Throughout this document, values are a machine-learned model's estimates of what the named functional would produce, not calculations or measurements. Some random noise has been added.

For Ni(111) on MgGa2O4(001) (spinel structure) with a sheet density of 1.3e15 O atoms per cm² where the two meet (remark: not checked against measurements), the estimated DFT (r2SCAN) relaxed interfacial work of separation is about 0.26 J/m2.
For the binding energy (positive if they attract) (between neutral defects) of the complex formed by a S dopant on a Si site and a Se dopant on a Si site in zinc-blende SiGe (No. 216, compositionally ordered alloy), estimated hybrid DFT (HSE06) yields 1.12 eV.
The complex binding energy for neutral defects (energy released on pairing) that estimated hybrid DFT (HSE06) assigns to the Co–Sr complex (Coᵢ–Sr_Ge) in diamond-cubic germanium is about 2.0 eV.
With estimated DFT (r2SCAN), the relaxed separation work (lower of the values for leaving the impurity on the film or on the substrate) for the interface between Be(0001) and Mo-terminated MoB2(0001) (rhombohedral MoB2 structure) containing 0.57 ML of Mn (remark: not checked against measurements) is about 4.38 J/m2.
Our estimated hybrid DFT (HSE06) estimate of the binding energy (positive if they attract) (between neutral defects) for the Sb_O-Sc_Hf associate in ordered Hf0.5Zr0.5O2 (Pc, ordered alloy) is 1.9 eV.
The estimated DFT (r2SCAN) number for the segregation energy (best interface site versus semiconductor bulk, negative values favour pile-up) of Ag at an interstitial site at the junction of Na (bcc) and SiGe(110) (remark: an idealized interface) is about -2.16 eV.
For the relaxed work of separation (impurity left on the energetically preferred surface) of an interface holding 6.0e14 H atoms per square centimetre between In(101) and LiF(110) (rock salt structure) (remark: not checked against measurements), estimated DFT (r2SCAN) yields 0.29 J/m2.
